Estimated by a model fitted to DFT

ML-estimated r2SCAN+rVV10 gives BaCu2O2(001)/cubic carbon(100) a work of separation W_sep of 2.27 J m-2.

ML-estimated r2SCAN+rVV10 gives R-3c Ni3C(01-12) on I4/mcm W5Si3(110) a work of separation W_sep of 4.76 J m-2.

ML-estimated r2SCAN+rVV10 predicts that Ti2AlC(0001)/neodymium oxytelluride (103) (remark: this method failed a lab check: work of separation) has a work of separation W_sep of 2.14 J m-2.

ML-estimated r2SCAN+rVV10 gives tantalum diarsenide (20-1)/RbLuSe2(11-20) (remark: this method failed a lab check: work of separation) a work of separation W_sep of 0.63 J m-2.

ML-estimated r2SCAN+rVV10 predicts that ZrGeTe4(010)/sodium sulfide (110) has a work of separation W_sep of 0.25 J m-2.

ML-estimated r2SCAN+rVV10 predicts that neodymium antimonide (100)/ceria(111) (remark: this method failed a lab check: work of separation) has a work of separation W_sep of 1.17 J m-2.

ML-estimated r2SCAN+rVV10 predicts that nickel carbide (10-14)/ZrMo2(111) has a work of separation W_sep of 5 J m-2.

ML-estimated r2SCAN+rVV10 gives iridium oxide (100)/cubic tantalum nitride (100) a work of separation W_sep of 4.44 J m-2.

ML-estimated r2SCAN+rVV10 gives platinum manganese (101)/SrPd5(10-10) a work of separation W_sep of 3.62 J m-2.

ML-estimated r2SCAN+rVV10 gives Zr2N2S(0001)/lithium oxide (111) a work of separation W_sep of 0.65 J m-2.

ML-estimated r2SCAN+rVV10 gives Fdd2 Ag2O3(010) on Fd-3m MgIn2S4(100) a work of separation W_sep of 2.18 J m-2.

ML-estimated r2SCAN+rVV10 predicts that I4/mcm Hf2Ge(101) on Fm-3m NiSi2(111) has a work of separation W_sep of 2.9 J m-2.